ML estimates for materials that may not exist (not calculations)

According to ML-r2SCAN, orthorhombic SrGe$_{2}$Al$_{2}$O$_{8}$ (space group Pnma) has a maximum longitudinal phonon frequency at the Gamma point of 982 cm⁻¹.
At the ML-r2SCAN level, monoclinic Al$_{4}$ScSr (space group P2/c) shows a crystallographic density D$_{x}$ of 3.1 g/cc.
At the ML-r2SCAN level, tetragonal Cu$_{8}$P (space group I4/mmm) shows a C$_{66}$ of 20 GPa.
At the ML-r2SCAN level, hexagonal dizirconium silicide (space group P$\bar{6}$2m) shows an ω$_{p}$,min of 1.9 eV.
According to ML-r2SCAN, tetragonal AlRh$_{5}$Y$_{4}$ (space group P4/mmm) has an average imaginary part of the interband relative permittivity (800–2500 nm) of 39.
According to ML-r²SCAN with HSE06 band edges, a Ti$_{2}$Pd$_{3}$/SiGe(110) stack (remark: this method failed a lab check) has a Schottky barrier Φ$_{p}$ of 0.4 eV.
According to ML-r2SCAN, NaSbSeO (space group R3m) has an electron eff. mass (ab plane) of 0.26 m_e.
According to ML-r2SCAN, trigonal Sr$_{3}$CaGe$_{6}$Pd$_{7}$ (space group P$\bar{3}$m1) has an A^U of 0.6.
At the ML-r²SCAN+rVV10 level, Ba3Ca2SbPt2N2 (space group P4/mmm) shows an ε″ (interband, 5 eV) of 5.7.
According to ML-r2SCAN, trigonal AuFe$_{2}$Ga$_{2}$MnMg (space group P3m1) has an ε″ (interband, 3 eV) of 13.
According to ML-r2SCAN, cubic Fe$_{24}$CrNb (space group Fm$\bar{3}$m) has an unscreened Drude plasma frequency ħω_p of 3.8 eV.
At the ML-r²SCAN + spin-orbit coupling level, trigonal MoFeCsO$_{5}$ (space group P3$_{1}$21) shows a linear spin-splitting coefficient for holes of 0.074 eV Å.
At the ML-r²SCAN+rVV10 level, orthorhombic ZrMnKS$_{3}$ (space group Cmcm) shows a spin polarization of the current of -100 %.
At the ML-r²SCAN shifted to the HSE06 gap level, trigonal TlNb$_{3}$O$_{12}$Se$_{2}$ (space group P$\bar{3}$m1) shows an Abbe number of 19.
According to ML-r2SCAN, orthorhombic Au$_{2}$IrBa (space group Cmcm) has an ε″ (interband, 0.75 eV) of 20.
According to ML-r²SCAN+rVV10, a-S$_{52}$Si$_{32}$Te$_{16}$ (remark: a learned potential made the glass) has an average atomic coordination of 3.
At the ML-r2SCAN level, tetragonal Pt$_{7}$LaSb$_{2}$ (space group I4/mmm) shows a ρλ along the most favorable axis of 18 ×10⁻¹⁶ Ω m².
According to ML-r²SCAN+rVV10, N21Na15TcO2 (space group P21) has a hole density-of-states effective mass of 11 m_e.
According to ML-r2SCAN, cubic InPtNiMn (space group F$\bar{4}$3m) has a C$_{12}$ of 152 GPa.
At the ML-r2SCAN level, monoclinic Mn$_{2}$Mg$_{2}$C$_{2}$N (space group C2/m) shows a bulk modulus −V(∂P/∂V) of 123 GPa.
At the ML-r2SCAN level, orthorhombic Nb$_{2}$Ta$_{9}$Sc$_{4}$B$_{18}$ (space group Pmm2) shows a ratio of bulk modulus to shear modulus of 1.19.
According to ML-r2SCAN, tetragonal Sn$_{6}$ScLa (space group P4/mmm) has a L* of 88.
According to ML-r2SCAN, cubic MoMnPd$_{2}$ (space group Fm$\bar{3}$m) has a specific heat capacity at constant volume c$_{V}$ (T = 298 K) of 0.26 kJ/(kg K).
At the ML-r2SCAN level, orthorhombic In$_{5}$Pt$_{2}$Pr (space group Immm) shows an ε″ (interband, 3 eV) of 15.